Neural-network predictions for possibly hypothetical materials (not simulated directly):

When the (113) face of orthorhombic ReV (#65) is calculated with ML-r2SCAN+rVV10, the surface energy is 3.75 J/m².
When orthorhombic VMg₂O₄Cl (#57) is calculated with ML-r2SCAN, the hole mass is 3.6 m_e.
When the (100) surface of SmB3O6 (C2/c) is calculated with ML-r2SCAN (remark: 4f levels left out), the ionization potential is 6.85 eV.
When F on Se's site in Cu2CdSiTeSe3 (Cm) is calculated with ML-HSE06 (remark: further charges may be stable), the transition level above valence band (+1/0) is 1.36 eV.
We ran ML-r2SCAN with HSE06 band edges on the PtTe₂/Ge(111) interface (remark: this method failed a lab check) and found that its electron barrier is 0.58 eV.
When cubic TlCs₂AsF₆ (#225) is calculated with ML-HSE06, the electronic permittivity is 2.90.
We ran ML-r2SCAN on crystalline W3Ag on amorphous Al2O3 (remark: a learned potential made the glass; this method failed a lab check) and found that its effective work function is 4.36 eV.
When monoclinic ZrAgScO₄ (#11) is calculated with ML-HSE06, the predicted band gap is 3.78 eV.